Ba0.5Pb0.5Hf0.75Ge0.25O3/CaHfO3 on YScO3(001) by an ML model of a dielectric-dependent hybrid with spin–orbit coupling (remark: this method failed a lab check) => conduction band offset (CaHfO3 relative to Ba0.5Pb0.5Hf0.75Ge0.25O3) 1.82 eV
interface of β-Al1.5Ga0.5O3 with β-In2O3, coherently strained to (−201)-oriented β-Al0.75Ga1.25O3 by an ML model of a dielectric-dependent hybrid with spin–orbit coupling (remark: this method failed a lab check) => conduction band offset (β-In2O3 relative to β-Al1.5Ga0.5O3) -2.40 eV
interface of PbHfO3 with CaSnO3, coherently strained to (001)-oriented PbTiO3 by an ML model of a dielectric-dependent hybrid with spin–orbit coupling (remark: this method failed a lab check) => conduction band offset (CaSnO3 relative to PbHfO3) 0.23 eV
interface of K0.5Ag0.5Ta0.5Nb0.5O3 with NaNb0.75Sb0.25O3, coherently strained to (001)-oriented YGaO3 by an ML model of a dielectric-dependent hybrid with spin–orbit coupling (remark: this method failed a lab check) => conduction band offset (NaNb0.75Sb0.25O3 relative to K0.5Ag0.5Ta0.5Nb0.5O3) 0.17 eV
interface of Ba0.5Sr0.5Zr0.25Sn0.75O3 with BiGa0.75In0.25O3, coherently strained to (001)-oriented LSAT by an ML model of a dielectric-dependent hybrid with spin–orbit coupling (remark: this method failed a lab check) => conduction band offset (BiGa0.75In0.25O3 relative to Ba0.5Sr0.5Zr0.25Sn0.75O3) -0.51 eV
interface of Ba0.5Ca0.5Zr0.5Hf0.5O3 with KTaO3, coherently strained to (001)-oriented SrZrO3 by an ML model of a dielectric-dependent hybrid with spin–orbit coupling (remark: this method failed a lab check) => conduction band offset (KTaO3 relative to Ba0.5Ca0.5Zr0.5Hf0.5O3) -1.81 eV
interface of KTa0.5Sb0.5O3 with CaHf0.25Sn0.75O3, coherently strained to (001)-oriented LSAT by an ML model of a dielectric-dependent hybrid with spin–orbit coupling (remark: this method failed a lab check) => conduction band offset (CaHf0.25Sn0.75O3 relative to KTa0.5Sb0.5O3) 0.40 eV
interface of Sr0.5Pb0.5Hf0.25Ti0.75O3 with LaScO3, coherently strained to (001)-oriented Ba0.5Pb0.5TiO3 by an ML model of a dielectric-dependent hybrid with spin–orbit coupling (remark: this method failed a lab check) => conduction band offset (LaScO3 relative to Sr0.5Pb0.5Hf0.25Ti0.75O3) 2.70 eV
interface of BaHf0.25Sn0.75O3 with KNbO3, coherently strained to (001)-oriented KNbO3 by an ML model of a dielectric-dependent hybrid with spin–orbit coupling (remark: this method failed a lab check) => conduction band offset (KNbO3 relative to BaHf0.25Sn0.75O3) -1.68 eV
interface of KTaO3 with Y0.5Bi0.5ScO3, coherently strained to (001)-oriented KTaO3 by an ML model of a dielectric-dependent hybrid with spin–orbit coupling (remark: this method failed a lab check) => conduction band offset (Y0.5Bi0.5ScO3 relative to KTaO3) 1.39 eV
interface of β-Al0.25In0.25Ga1.5O3 with β-Al0.75Ga1.25O3, coherently strained to (010)-oriented β-Al0.25Ga1.75O3 by an ML model of a dielectric-dependent hybrid with spin–orbit coupling (remark: this method failed a lab check) => conduction band offset (β-Al0.75Ga1.25O3 relative to β-Al0.25In0.25Ga1.5O3) 0.81 eV
interface of β-Al0.25In0.5Ga1.25O3 with β-Al1.5Ga0.5O3, coherently strained to (−201)-oriented β-Al1.25In0.5Ga0.25O3 by an ML model of a dielectric-dependent hybrid with spin–orbit coupling (remark: this method failed a lab check) => conduction band offset (β-Al1.5Ga0.5O3 relative to β-Al0.25In0.5Ga1.25O3) 1.15 eV
interface of PbZr0.5Hf0.5O3 with BaSnO3, coherently strained to (001)-oriented SrZr0.75Sn0.25O3 by an ML model of a dielectric-dependent hybrid with spin–orbit coupling (remark: this method failed a lab check) => conduction band offset (BaSnO3 relative to PbZr0.5Hf0.5O3) -1.53 eV
interface of β-Al0.75In0.25GaO3 with β-Al1.25Ga0.75O3, coherently strained to (−201)-oriented β-AlIn0.25Ga0.75O3 by an ML model of a dielectric-dependent hybrid with spin–orbit coupling (remark: this method failed a lab check) => conduction band offset (β-Al1.25Ga0.75O3 relative to β-Al0.75In0.25GaO3) 0.50 eV
interface of KTaO3 with AgTa0.25Sb0.75O3, coherently strained to (001)-oriented PbSnO3 by an ML model of a dielectric-dependent hybrid with spin–orbit coupling (remark: this method failed a lab check) => conduction band offset (AgTa0.25Sb0.75O3 relative to KTaO3) -1.15 eV
interface of K0.5Ag0.5Nb0.75Sb0.25O3 with BaHf0.75Sn0.25O3, coherently strained to (001)-oriented LaGaO3 by an ML model of a dielectric-dependent hybrid with spin–orbit coupling (remark: this method failed a lab check) => conduction band offset (BaHf0.75Sn0.25O3 relative to K0.5Ag0.5Nb0.75Sb0.25O3) 2.99 eV
interface of β-AlIn0.25Ga0.75O3 with β-In0.25Ga1.75O3, coherently strained to (−201)-oriented β-Al0.75Ga1.25O3 by an ML model of a dielectric-dependent hybrid with spin–orbit coupling (remark: this method failed a lab check) => conduction band offset (β-In0.25Ga1.75O3 relative to β-AlIn0.25Ga0.75O3) -0.69 eV
interface of β-Al0.5In0.25Ga1.25O3 with β-Al0.75In0.25GaO3, coherently strained to (−201)-oriented β-Al0.25Ga1.75O3 by an ML model of a dielectric-dependent hybrid with spin–orbit coupling (remark: this method failed a lab check) => conduction band offset (β-Al0.75In0.25GaO3 relative to β-Al0.5In0.25Ga1.25O3) 0.26 eV
interface of K0.5Na0.5Ta0.25Nb0.75O3 with LaScO3, coherently strained to (001)-oriented PbHfO3 by an ML model of a dielectric-dependent hybrid with spin–orbit coupling (remark: this method failed a lab check) => conduction band offset (LaScO3 relative to K0.5Na0.5Ta0.25Nb0.75O3) 2.90 eV
β-Al1.5Ga0.5O3/β-In0.25Ga1.75O3 on β-Al1.5In0.25Ga0.25O3(010) by an ML model of a dielectric-dependent hybrid with spin–orbit coupling (remark: this method failed a lab check) => conduction band offset (β-In0.25Ga1.75O3 relative to β-Al1.5Ga0.5O3) -1.80 eV
interface of BaTiO3 with K0.5Ag0.5Ta0.25Nb0.75O3, coherently strained to (001)-oriented SrTiO3 by an ML model of a dielectric-dependent hybrid with spin–orbit coupling (remark: this method failed a lab check) => conduction band offset (K0.5Ag0.5Ta0.25Nb0.75O3 relative to BaTiO3) -0.42 eV
interface of Sr0.5Ca0.5Zr0.5Hf0.5O3 with Ca0.5Pb0.5Sn0.5Ti0.5O3, coherently strained to (001)-oriented CaZr0.5Ge0.5O3 by an ML model of a dielectric-dependent hybrid with spin–orbit coupling (remark: this method failed a lab check) => conduction band offset (Ca0.5Pb0.5Sn0.5Ti0.5O3 relative to Sr0.5Ca0.5Zr0.5Hf0.5O3) -1.17 eV
La0.5Bi0.5Al0.75Sc0.25O3/BiGaO3 on KTaO3(001) by an ML model of a dielectric-dependent hybrid with spin–orbit coupling (remark: this method failed a lab check) => conduction band offset (BiGaO3 relative to La0.5Bi0.5Al0.75Sc0.25O3) -0.43 eV
interface of Ba0.5Pb0.5Zr0.25Ti0.75O3 with PbTiO3, coherently strained to (001)-oriented K0.5Na0.5TaO3 by an ML model of a dielectric-dependent hybrid with spin–orbit coupling (remark: this method failed a lab check) => conduction band offset (PbTiO3 relative to Ba0.5Pb0.5Zr0.25Ti0.75O3) 0.15 eV
interface of β-Al1.25Ga0.75O3 with β-Ga2O3, coherently strained to (−201)-oriented β-Ga2O3 by an ML model of a dielectric-dependent hybrid with spin–orbit coupling (remark: this method failed a lab check) => conduction band offset (β-Ga2O3 relative to β-Al1.25Ga0.75O3) -1.04 eV
interface of β-AlGaO3 with β-Al1.5Ga0.5O3, coherently strained to (001)-oriented β-Ga2O3 by an ML model of a dielectric-dependent hybrid with spin–orbit coupling (remark: this method failed a lab check) => conduction band offset (β-Al1.5Ga0.5O3 relative to β-AlGaO3) 0.37 eV
interface of KTa0.5Sb0.5O3 with BaHf0.75Sn0.25O3, coherently strained to (001)-oriented LaAl0.5Ga0.5O3 by an ML model of a dielectric-dependent hybrid with spin–orbit coupling (remark: this method failed a lab check) => conduction band offset (BaHf0.75Sn0.25O3 relative to KTa0.5Sb0.5O3) 1.02 eV
interface of CaHfO3 with Ca0.5Pb0.5SnO3, coherently strained to (001)-oriented Ba0.5Pb0.5TiO3 by an ML model of a dielectric-dependent hybrid with spin–orbit coupling (remark: this method failed a lab check) => conduction band offset (Ca0.5Pb0.5SnO3 relative to CaHfO3) -2.19 eV
interface of β-Al1.25In0.25Ga0.5O3 with β-In0.25Ga1.75O3, coherently strained to (001)-oriented β-Al1.25In0.25Ga0.5O3 by an ML model of a dielectric-dependent hybrid with spin–orbit coupling (remark: this method failed a lab check) => conduction band offset (β-In0.25Ga1.75O3 relative to β-Al1.25In0.25Ga0.5O3) -0.84 eV
interface of PbZrO3 with PbSnO3, coherently strained to (001)-oriented KTa0.5Nb0.5O3 by an ML model of a dielectric-dependent hybrid with spin–orbit coupling (remark: this method failed a lab check) => conduction band offset (PbSnO3 relative to PbZrO3) -0.35 eV
interface of β-Al0.25In0.5Ga1.25O3 with β-In0.25Ga1.75O3, coherently strained to (010)-oriented β-Al1.25Ga0.75O3 by an ML model of a dielectric-dependent hybrid with spin–orbit coupling (remark: this method failed a lab check) => conduction band offset (β-In0.25Ga1.75O3 relative to β-Al0.25In0.5Ga1.25O3) 0.11 eV
interface of Ca0.5Pb0.5HfO3 with SrHf0.25Sn0.75O3, coherently strained to (001)-oriented BaTiO3 by an ML model of a dielectric-dependent hybrid with spin–orbit coupling (remark: this method failed a lab check) => conduction band offset (SrHf0.25Sn0.75O3 relative to Ca0.5Pb0.5HfO3) -0.60 eV